indium phosphide/In₀.₅₆₂₅Ga₀.₄₃₇₅As₀.₈₁₂₅Sb₀.₁₈₇₅ interface on a (110) In₀.₂₇₅Al₀.₇₂₅As substrate
functional: ML-HSE06 + spin-orbit coupling
remark: this method failed a lab check
hole barrier from the first layer into the second: -0.8 eV

In₀.₃₇₅Al₀.₆₂₅As₀.₅₆₂₅P₀.₄₃₇₅/Al₀.₈₁₂₅Ga₀.₁₈₇₅As₀.₁₈₇₅P₀.₈₁₂₅ interface on a (001) GaP substrate
functional: ML-HSE06 + spin-orbit coupling
remark: this method failed a lab check
hole barrier from the first layer into the second: 0.5 eV

InₓGa₁₋ₓP (x = 0.125)/Al₀.₃₇₅Ga₀.₆₂₅As₀.₄₃₇₅P₀.₅₆₂₅ interface on a (001) AlAs₀.₁₈₇₅P₀.₈₁₂₅ substrate
functional: ML-HSE06 + spin-orbit coupling
remark: this method failed a lab check
hole barrier from the first layer into the second: 0.0 eV

ZnₓCd₁₋ₓS (x = 0.1875)/In₀.₂₅Al₀.₂₅Ga₀.₅P interface on a (110) ZnSe₀.₅Te₀.₅ substrate
functional: ML-HSE06 + spin-orbit coupling
remark: this method failed a lab check
hole barrier from the first layer into the second: -1.0 eV

AlₓGa₁₋ₓAs (x = 0.3125)/aluminum antimonide interface on a (001) In₀.₀₆₂₅Ga₀.₉₃₇₅As substrate
functional: ML-HSE06 + spin-orbit coupling
remark: this method failed a lab check
hole barrier from the first layer into the second: -0.9 eV

InₓAl₁₋ₓP (x = 0.9375)/MgS₁₋ₓSeₓ (x = 0.375) interface on a (110) Ge substrate
functional: ML-HSE06 + spin-orbit coupling
remark: this method failed a lab check
hole barrier from the first layer into the second: 1.8 eV

In0.1875Ga0.8125As0.6875Sb0.3125/In0.125Ga0.875As0.1875P0.8125 on In0.8125Ga0.1875P(001)
functional: ML-HSE06 + spin-orbit coupling
remark: this method failed a lab check
hole barrier from the first layer into the second: 0.5 eV

In₀.₁₈₇₅Al₀.₀₆₂₅Ga₀.₇₅Sb/InₓGa₁₋ₓAs (x = 0.8125) interface on a (001) In₀.₇₅Al₀.₂₅As substrate
functional: ML-HSE06 + spin-orbit coupling
remark: this method failed a lab check
hole barrier from the first layer into the second: 0.8 eV